Surrogate-model predictions

crystalline InGaZnO4, with Ga and Zn ordered in rows, As_Zn-F_O pair
functional: surrogate HSE06
remark: shallow levels aren't counted
(+3/+2) level measured from the valence band maximum: 1.26 eV

wurtzite GaN (space group P63mc), As at a site normally held by N adjacent to interstitial Mn
functional: ML-HSE06
remark: shallow levels aren't counted
(+2/+1) level measured from the valence band maximum: 1.63 eV

monoclinic HfO2 (space group P21/c), first-neighbour pair formed by the Li_Hf substitutional defect and Nb on the Hf sublattice
functional: ML-predicted HSE06
charge-neutral pair binding energy: 3.09 eV

zinc-blende GaAs, Mo_Ga substitutional defect and Cu at a site normally held by Ga side by side
functional: ML-predicted HSE06
remark: shallow levels aren't counted
(-1/-2) level measured from the valence band maximum: 1.27 eV

α-quartz SiO2, As occupying one O site paired with the Ba_Si substitutional defect at nearest-neighbour distance
functional: ML-predicted HSE06
remark: shallow levels aren't counted
position of the -2/-3 level above the VBM: 6.19 eV

hexagonal La2O3, C occupying one La site as a nearest neighbour of the Li_i defect
functional: ML-HSE06
reaction energy gain for C_La(-5) + Li_i(0) → C_La–Li_i(-5): 1.82 eV

β-Ga2O3, nearest-neighbor pair of a Mg_Ga substitution and an Ag_Ga substitution
functional: ML-HSE06
stabilization energy of the pair in Ag_Ga(0) + Mg_Ga(-1) → Ag_Ga–Mg_Ga(-1): 0.17 eV

SnO (space group P4/nmm), bromine migration by the vacancy mechanism, tetragonal, on O's site, paired with a vacancy of O, charge +1
functional: ML-estimated r2SCAN
rate-limiting migration barrier: 1.99 eV